## interface of Al0.125Ga0.875As0.5Sb0.5 with InAs0.625P0.375, strained to InP (110)
ML-HSE06 + spin-orbit coupling results
remark: this method failed a lab check
valence-band edge of Al0.125Ga0.875As0.5Sb0.5 above that of InAs0.625P0.375: 0.34 eV

## BeSr2Ge2O7 (space group P2_1)
ML-r²SCAN results
hole eff. mass: 6.6 m_0